Values estimated by a neural network for possibly hypothetical materials

Q: What does ML-r2SCAN+rVV10 give for Tl(0001) on B-ended YB2(0001) (aluminium diboride structure) (remark: this method failed a lab check)?
A: The separation work is 2.09 J/m².

Task: estimate the ML-r2SCAN+rVV10 result for RuB₂(110) with an Ir(111) overlayer (remark: this method failed a lab check).
Answer: separation work 4.51 J/m²

Q: What does ML-r2SCAN+rVV10 give for TiAl(101) on MoN-ended MoN(11−20) (δ-MoN structure) (remark: this method failed a lab check)?
A: The separation work is 4.06 J/m².

Q: What does ML-r2SCAN+rVV10 give for BaWO₄(101) with a Rh(001) overlayer (remark: this method failed a lab check)?
A: The separation work is 0.78 J/m².

Q: What does ML-r2SCAN+rVV10 give for SrVO₃(110) with a Cu(111) overlayer (remark: this method failed a lab check)?
A: The separation work is 1.00 J/m².

Task: estimate the ML-r2SCAN+rVV10 result for Sr-terminated SrZrO₃(101) with a Fe(110) overlayer (remark: this method failed a lab check).
Answer: separation work 1.33 J/m²

Q: What does ML-r2SCAN+rVV10 give for Rh(111) on HfN(110) (rock salt structure) (remark: this method failed a lab check)?
A: The separation work is 4.51 J/m².

Task: estimate the ML-r2SCAN+rVV10 result for Ni(111) on SnO2(100) (rutile structure) (remark: this method failed a lab check).
Answer: separation work 1.83 J/m²

Q: What does ML-r2SCAN+rVV10 give for Ta-terminated TaB₂(0001) with a Ce(111) overlayer (remark: this method failed a lab check)?
A: The separation work is 3.59 J/m².

Task: estimate the ML-r2SCAN+rVV10 result for Ta₂C(01−11) with a Bi(0001) overlayer (remark: this method failed a lab check).
Answer: separation work 1.30 J/m²

Task: estimate the ML-r2SCAN+rVV10 result for Si-terminated RuSi(111) with a Pt(111) overlayer (remark: this method failed a lab check).
Answer: separation work 3.79 J/m²

Q: What does ML-r2SCAN+rVV10 give for SnO₂(101) with a Sn(100) overlayer (remark: this method failed a lab check)?
A: The separation work is 1.25 J/m².

Q: What does ML-r2SCAN+rVV10 give for CaCO₃(10−14) with an Ag(111) overlayer (remark: this method failed a lab check)?
A: The separation work is 0.50 J/m².

Q: What does ML-r2SCAN+rVV10 give for Ga-terminated Ti₂GaC(0001) with an Ag(111) overlayer (remark: this method failed a lab check)?
A: The separation work is 2.22 J/m².

Q: What does ML-r2SCAN+rVV10 give for α-silicon nitride-type Si₃N₄(10−10) with a Sn(100) overlayer (remark: this method failed a lab check)?
A: The separation work is 1.37 J/m².

Q: What does ML-r2SCAN+rVV10 give for ZrSi(111) with a Ru(0001) overlayer (remark: this method failed a lab check)?
A: The separation work is 4.32 J/m².

Task: estimate the ML-r2SCAN+rVV10 result for Mo(110) on AlN(11−20) (wurtzite structure) (remark: this method failed a lab check).
Answer: separation work 2.63 J/m²

Task: estimate the ML-r2SCAN+rVV10 result for AlF₃(10−10) with an Y(0001) overlayer (remark: this method failed a lab check).
Answer: separation work 1.49 J/m²

Q: What does ML-r2SCAN+rVV10 give for Ta-terminated TaB₂(0001) with a Pd(111) overlayer (remark: this method failed a lab check)?
A: The separation work is 5.62 J/m².

Task: estimate the ML-r2SCAN+rVV10 result for Ti₂N(111) with a Ba(110) overlayer (remark: this method failed a lab check).
Answer: separation work 1.31 J/m²

Task: estimate the ML-r2SCAN+rVV10 result for YAlO₃(010) with a Pt(111) overlayer (remark: this method failed a lab check).
Answer: separation work 1.87 J/m²

Q: What does ML-r2SCAN+rVV10 give for ScN(001) with a Cu(111) overlayer (remark: this method failed a lab check)?
A: The separation work is 1.56 J/m².

Task: estimate the ML-r2SCAN+rVV10 result for LaOBr(001) with a Pt(001) overlayer (remark: this method failed a lab check).
Answer: separation work 0.61 J/m²

Task: estimate the ML-r2SCAN+rVV10 result for Ta₂Si(112) with a Nb(110) overlayer (remark: this method failed a lab check).
Answer: separation work 4.32 J/m²